Neural-network predictions.

[ML-r2SCAN] PuO(AsO4) in P2_1/m, (10-1) surface plane: ionisation energy = 7.55 eV
[ML-r²SCAN with HSE06 band edges] KAlF4 in P4/mmm, F-site S, in the growth that favours it most (remark: further charges may be stable): energy of defect formation with the Fermi level at the gap centre = 2.73 eV
[ML-r2SCAN] Sn0.74In0.11Ga0.09Si0.06O1.9 glass (remark: a learned potential made the glass): static relative permittivity ε_r = 14.0
[ML-HSE06] InZr2SiN5 in Pnma, (001) surface, from the bulk band edges: ionisation energy = 5.80 eV